# Predictions of a model fitted to DFT for real and hypothetical materials (not calculations)

Ca5U3MnTl3Cl24 in P2/m by ML-r2SCAN+U -> effective mass of electrons 18.4 m_0
Ca2Si2O5(OH)2·H2O in Fdd2, (110)-oriented surface by ML-DFT (r2SCAN) -> IP 6.29 eV
Sr7Co2O9 in C2/m by ML-hybrid DFT (HSE06) -> predicted VBM–CBM gap 3.67 eV
HfAl3/ZnO(000-1) Schottky junction by ML-r2SCAN with HSE06 band edges (remark: this method failed a lab check) -> Schottky barrier to the conduction band -0.10 eV
non-crystalline Y2O3–ZrO2 (70.9 mol% Y2O3, 29.1 mol% ZrO2) by ML-r2SCAN+rVV10 (remark: a learned potential made the glass) -> density 5.18 g/cm3
largely disordered Al3Hf on top of a-ZrO2 by ML-DFT (r2SCAN) (remark: a learned potential made the glass; this method failed a lab check) -> metal gate effective work function 3.65 eV
La2V3PO14 in C2/c by ML-r2SCAN+U -> hole effective mass 9.7 m_0
K4In2S5 in P-1 by ML-r2SCAN and r2SCAN+rVV10 -> static k value 8.5
Ca2AlNbO6 in P21/c by ML-hybrid DFT (HSE06) -> predicted VBM–CBM gap 5.10 eV
RbTl3Se4Br12 in Cc by ML-r2SCAN+rVV10 -> effective mass of electrons 1.77 m_0
amorphous B39H40N21 at 1.988 g/cm³ by ML-r2SCAN+rVV10 (remark: a learned potential made the glass) -> Young's modulus 165 GPa
non-crystalline Sb3Se8S89 (at.%) by ML-r2SCAN+rVV10 (remark: a learned potential made the glass) -> formation energy relative to the pure elements 0.07 eV/atom
NbIrCuAl in F-43m by ML-DFT (r2SCAN) -> B0 210 GPa
RbReF8 in P1, (100)-oriented surface, from the bulk band edges by ML-hybrid DFT (HSE06) -> IP 10.64 eV
Hf6TaNi9 in P1 by ML-DFT (r2SCAN) -> formation enthalpy -0.43 eV/atom
Zr-terminated SrZrO3(101)–Na(110) interface by ML-r2SCAN+rVV10 with HSE06 band edges -> Schottky barrier to the conduction band 0.54 eV